Neural-network predictions for materials that may not exist

The (10-11) face of Fe3AuC in R-3m, rhombohedral was studied in ML-r²SCAN, where its nitrogen adsorption energy calculated with the r²SCAN functional equals -0.4 eV.